AgTe2Tl(116) slab (No. 119)
functional: ML-r2SCAN
surface energy: 0.21 J/m2

OSb2Te2 (No. 166)
functional: ML-vdW-DF3-opt2
predicted band gap: 0.04 eV